A fitted model's guesses for real and hypothetical materials

## (001) Hg2Zn2Na9TeSe15 surface (Pnma, no. 62)
an ML model of the study of adsorption in HSE06+D4 (starting from r2SCAN's structures) results
adsorption energy of H2O by HSE06+D4: -0.6 eV

## (001) La6Be11O3 surface (I4/mcm, no. 140)
an ML model of the study of adsorption in HSE06+D4 (starting from r2SCAN's structures) results
adsorption energy of H by HSE06+D4: -1.0 eV

## (0001) Ta4MnTe8 surface (P6_3/mmc, no. 194)
ML-RPBE results
adsorption energy of H by RPBE: -0.1 eV

## (100) bismuth surface (Pm-3n, no. 223)
an ML model of the study of adsorption in HSE06 (starting from r2SCAN's structures) results
adsorption energy of Cl by HSE06: -0.2 eV

## (110) YAG surface (Ia-3d, no. 230)
an ML model of the study of adsorption in HSE06 (starting from r2SCAN's structures) results
adsorption energy of F by HSE06: -0.6 eV

## (100) InGaPtRh surface (P2_1, no. 4)
an ML model of the study of adsorption in HSE06+D4 (starting from r2SCAN+rVV10's structures) results
adsorption energy of CO by HSE06+D4: -1.6 eV

## (001) Sn2Ba2Ge surface (C2/m, no. 12)
an ML model of the study of adsorption in HSE06 (starting from r2SCAN+rVV10's structures) results
adsorption energy of S by HSE06: -1.5 eV

## ZnNiIrIn (F-43m), (110) surface
ML-RPBE results
adsorption energy of O by RPBE: 0.7 eV

## (151) Nb10C7 surface (C2/m, no. 12)
ML-r2SCAN results
adsorption energy of F by r2SCAN: -2.5 eV

## (10-11) AlNi12V3 surface (P-6m2, no. 187)
an ML model of the study of adsorption in HSE06 (starting from r2SCAN's structures) results
adsorption energy of H by HSE06: -1.0 eV

## (0001) In2Sc2Se surface (R-3m, no. 166)
ML-RPBE results
adsorption energy of H by RPBE: 0.2 eV

## (10-11) Ni4As3O5 surface (R3, no. 146)
ML-RPBE results
adsorption energy of N by RPBE: 1.4 eV

## (110) Ti3HfN4 surface (Pm-3m, no. 221)
ML-RPBE results
adsorption energy of H by RPBE: -0.4 eV

## Ge15Pd12Pt8N5 (P21/m), (001) surface
ML-r2SCAN results
adsorption energy of F by r2SCAN: -0.4 eV

## (20-21) Zn15Pd surface (P-6m2, no. 187)
an ML model of the study of adsorption in HSE06+D4 (starting from r2SCAN's structures) results
adsorption energy of O by HSE06+D4: 0.3 eV

## Zr5S4 (I4/m), (110) surface
ML-RPBE results
adsorption energy of S by RPBE: -2.0 eV

## Ta3BC2 (P63/mmc), (0001) surface
ML-r2SCAN results
adsorption energy of S by r2SCAN: -3.5 eV

## (11-26) NiTiO3 surface (R-3, no. 148)
ML-RPBE results
adsorption energy of CO by RPBE: -0.5 eV

## (001) rhodium germanide surface (C2/m, no. 12)
ML-RPBE results
adsorption energy of OH by RPBE: 0.1 eV

## (110) La4CaS5 surface (I4/m, no. 87)
ML-r2SCAN results
adsorption energy of S by r2SCAN: -2.0 eV

## (10-10) Ge3ZrN4 surface (P6_3/mmc, no. 194)
ML-RPBE results
adsorption energy of N by RPBE: 1.0 eV

## (201) Cu2LaSi2 surface (P4/nmm, no. 129)
ML-RPBE results
adsorption energy of N by RPBE: -0.6 eV

## Mo3S4 (R-3), (10-11) surface
an ML model of the study of adsorption in HSE06 (starting from r2SCAN+rVV10's structures) results
adsorption energy of CO by HSE06: -1.1 eV

## (110) Ni60Y11C6 surface (Im-3m, no. 229)
ML-r2SCAN results
adsorption energy of F by r2SCAN: -2.5 eV

## Hf5ZrC6 (P-3m1), (01-14) surface
ML-RPBE results
adsorption energy of H by RPBE: -0.5 eV

## (112) Ir4Ag3U surface (P4/mmm, no. 123)
ML-r2SCAN results
adsorption energy of O by r2SCAN: -0.6 eV

## WSi3 (P21/m), (102) surface
ML-RPBE results
adsorption energy of N by RPBE: -0.6 eV

## (101) Co13Er2Nd3B6 surface (Pnma, no. 62)
ML-r2SCAN results
adsorption energy of Cl by r2SCAN: -2.7 eV

## (11-20) Ti3CrTe6 surface (R-3, no. 148)
an ML model of the study of adsorption in HSE06+D4 (starting from r2SCAN+rVV10's structures) results
adsorption energy of CO by HSE06+D4: -1.2 eV

## (0001) SnSr4Ge surface (R-3m, no. 166)
ML-RPBE results
adsorption energy of O by RPBE: -0.6 eV

## (0001) BiAg6Ni4TiCa4O24 surface (P3, no. 143)
ML-r2SCAN results
adsorption energy of H by r2SCAN: -2.2 eV

## Ti2CuSb3 (P-4m2), (110) surface
an ML model of the study of adsorption in HSE06+D4 (starting from r2SCAN's structures) results
adsorption energy of O by HSE06+D4: -1.1 eV